C10H10CdBr4N2 [C2/c] by ML-r2SCAN+rVV10 -> single-crystal elastic constant C12 14 GPa
Pb3La5Si [P63/mcm] by ML-DFT (r2SCAN) -> single-crystal elastic constant C12 35 GPa
Zn2Ni3Mg [P4/mmm] by ML-DFT (r2SCAN) -> single-crystal elastic constant C12 96 GPa
SnAg7Ga3Mg4Sr18 [P-3m1] by ML-DFT (r2SCAN) -> single-crystal elastic constant C12 16 GPa
Ga3Pd2Ba2 [C2/m] by ML-DFT (r2SCAN) -> single-crystal elastic constant C12 41 GPa
BaMg3Pd [Cmmm] by ML-DFT (r2SCAN) -> single-crystal elastic constant C12 22 GPa
Pt4Ru2Ni3 [C2/m] by ML-DFT (r2SCAN) -> single-crystal elastic constant C12 207 GPa
SnSeS [P-6m2] by ML-r2SCAN+rVV10 and r2SCAN -> single-crystal elastic constant C12 41 GPa
yttrium nickelate (YNiO3) [P4/mbm] by ML-r2SCAN+U -> single-crystal elastic constant C12 147 GPa
Cs7BaLu2B15O30 [C2/c] by ML-DFT (r2SCAN) -> single-crystal elastic constant C12 22 GPa
MnNiZnGa [F-43m] by ML-DFT (r2SCAN) -> single-crystal elastic constant C12 129 GPa
AlCuLa [C2/m] by ML-DFT (r2SCAN) -> single-crystal elastic constant C12 42 GPa
ZnTa2SrBaS8 [I-42d] by ML-r2SCAN+rVV10 -> single-crystal elastic constant C12 29 GPa
Zn9Li2NaSi12 [Pm] by ML-DFT (r2SCAN) -> single-crystal elastic constant C12 44 GPa
Sr2CaPd3Sn4 [P-4m2] by ML-r2SCAN+rVV10 -> single-crystal elastic constant C12 42 GPa
CaC [Immm] by ML-DFT (r2SCAN) -> single-crystal elastic constant C12 15 GPa
Ti3NiZnMgO9 [P3] by ML-r2SCAN+U -> single-crystal elastic constant C12 152 GPa
InY6Au [P4/mmm] by ML-DFT (r2SCAN) -> single-crystal elastic constant C12 35 GPa
VAu3S4 [P-43m] by ML-r2SCAN+rVV10 -> single-crystal elastic constant C12 29 GPa
ZnMgSi [Pnma] by ML-DFT (r2SCAN) -> single-crystal elastic constant C12 44 GPa
LaScPd4W2 [P-6m2] by ML-DFT (r2SCAN) -> single-crystal elastic constant C12 124 GPa
Al4CoZn3O10 [Pca21] by ML-r2SCAN+U -> single-crystal elastic constant C12 127 GPa
scandium sulphate (Sc2(SO4)3) [R-3] by ML-DFT (r2SCAN) -> single-crystal elastic constant C12 23 GPa
Co3Ga6Ti4Hf2B3 [C2/m] by ML-DFT (r2SCAN) -> single-crystal elastic constant C12 97 GPa